# Values estimated by a neural network for materials that may not exist (not simulated directly)

ML-r2SCAN meta-GGA predicts that the tetragonal lanthanum silver niobium oxide LaAgNb$_2$O$_7$(0 0 1) surface in No. 119 has an ionization potential of 6.11 eV.

ML-r2SCAN meta-GGA gives the rhombohedral Na$_2$Ba$_3$Sr$_5$B$_6$N$_{12}$(11-26) surface in No. 166 an ionization potential of 2.54 eV.

ML-r2SCAN+rVV10 gives the (0001) surface of Rb4Ba10SrF26 in R-3m an ionization potential of 6.29 eV.

ML-r2SCAN+U gives the monoclinic potassium molybdenum fluoride K$_2$MoF$_5$(1 0 0) surface in No. 15 an ionization potential of 4.05 eV.

ML-r2SCAN meta-GGA gives the olivine-type Mg$_2$SnSe$_4$(0 1 1) surface an ionization potential of 6.16 eV.

ML-r2SCAN+U predicts that the orthorhombic zinc nickel hafnium oxide ZnNiHfO$_4$(1 0 1) surface in No. 74 has an ionization potential of 4.75 eV.

ML-r2SCAN+rVV10 predicts that the (021) surface of MgSn2O5 in Cc has an ionization potential of 6.83 eV.

ML-r2SCAN+rVV10 gives the monoclinic potassium lanthanum yttrium sulfide K$_2$LaYS$_4$(0 0 1) surface in No. 10 an ionization potential of 2.60 eV.